Approximate values from a learned model (not simulated directly).

* V₆NiIr₅ (Cmmm, #65): ML-r2SCAN DOS(E_F) (with SOC) 0.84 per eV per atom
* Mg4AlGa5 (P4/mmm): ML-r2SCAN Re(ε) at 633 nm -29.2